Please note that all values here are machine-learned estimates of the indicated method's results, not actual calculations or measurements. Some random noise has been added.

Within ML-predicted r2SCAN, the energy of segregation (dopant at the optimal interface site minus dopant in the semiconductor) for an interstitial Au atom sitting between the amorphous SiO2 film and the Ge(001) surface (remark: an idealized interface; a learned potential made the glass) comes to -1.9 eV.
Result for an interstitial Hf atom located at the Si(001)/Al boundary (remark: an idealized interface), ML-predicted r2SCAN level, bulk-to-interface transfer energy (dopant energy at the best interface site minus that in the semiconductor): -2.51 eV.
The ML-predicted r2SCAN value of the segregation energy (final minus initial energy as the dopant leaves the semiconductor interior for the best interface site) for substitutional Be on the Si site at an interface site in the Cd/Si(111) stack (remark: an idealized interface) is about -1.16 eV.
Our ML-predicted r2SCAN estimate of the bulk-to-interface transfer energy (dopant energy at the best interface site minus that in the semiconductor) for the Cr interstitial where HfIr3 meets SiGe(110) (remark: an idealized interface) is -1.3 eV.
We report the ML-predicted r2SCAN segregation energy (dopant energy at the best interface site minus that inside the semiconductor) for one Ti atom in an interstitial position sitting between the Er3Si5 film and the Ge(001) surface (remark: an idealized interface) as -2.0 eV.
When the Cr_i defect placed at the NbC (rock salt)-on-Si(001) interface (remark: an idealized interface) is treated with ML-predicted r2SCAN, the minimum segregation energy (interface minus semiconductor interior, at the most favourable site) is about -3.2 eV.
Property: interface segregation energy (referenced to the dopant inside the semiconductor, negative if the best interface site attracts it); system: an interface between LaPt2 and Ge(111) containing Si at a site normally held by Ge (remark: an idealized interface); ML-predicted r2SCAN value: about 0.1 eV.
With exchange and correlation described by ML-predicted r2SCAN, the segregation energy for the Cl interstitial at the interface between YZn and Si(001) (remark: an idealized interface) is -5.74 eV.
For an interstitial Ru atom at the boundary between SiGe(001) and a film of Gd3Si5 (remark: an idealized interface), the segregation energy (minimum dopant energy over interface sites minus its energy within the semiconductor) at the ML-predicted r2SCAN level of theory is about -2.4 eV.
Density functional theory with ML-predicted r2SCAN puts the bulk-to-interface segregation energy for O at an interstitial site located at the Si(001)/Hf5Ga3 boundary (remark: an idealized interface) at -0.91 eV.
If you need the dopant segregation energy (best interface site relative to the semiconductor interior, negative if the interface is preferred) for Zr at an interstitial site at the interface that Si(111) forms with YB2 (remark: an idealized interface), ML-predicted r2SCAN gives -0.86 eV.
The short answer is that the ML-predicted r2SCAN interfacial dopant segregation energy for interstitial Hf placed at the Mg-on-Si(111) interface (remark: an idealized interface) is -1.28 eV.
The interfacial segregation energy obtained with ML-predicted r2SCAN for interstitial B at the plane of contact between Y and Ge(111) (remark: an idealized interface) is about -2.6 eV.
For the bulk-to-interface transfer energy (dopant energy at the best interface site minus that in the semiconductor) of one Ni atom in an interstitial position at the junction of amorphous La2O3 and Ge(001) (remark: an idealized interface; a learned potential made the glass), ML-predicted r2SCAN yields -0.33 eV.
In the case of one H atom in an interstitial position at the Si(001) face beneath a layer of Rh2Ge (remark: an idealized interface), the interfacial segregation energy (energy at the preferred interface site, taking the semiconductor interior as zero) from ML-predicted r2SCAN is -1.30 eV.
For the YIn (relaxed from COD 1539397)/Si(111) heterointerface hosting an interstitial Au atom (remark: an idealized interface), the ML-predicted r2SCAN segregation energy (negative when the best interface site is more stable than a site inside the semiconductor) is -4.3 eV.
Checked the ML-predicted r2SCAN bulk-to-interface segregation energy for an extra Sc atom between lattice sites at the boundary between Si(001) and a film of amorphous Hf2La2O7 (remark: an idealized interface; a learned potential made the glass) and got -3.1 eV.
The ML-predicted r2SCAN value of the segregation energy (dopant energy at the best interface site minus that inside the semiconductor) for F at an interstitial site where alpha-FeSi2 meets Si(001) (remark: an idealized interface) is -2.3 eV.
